Machine-learning estimates for materials that may not exist (not calculations):

Compound, Method, Remark, Ec(second layer) - Ec(first layer) [eV]
Ge0.84375Si0.15625/Sn0.125Si0.875 interface (substrate: Ge(001)), ML-HSE06 with spin–orbit coupling, this method failed a lab check, -0.51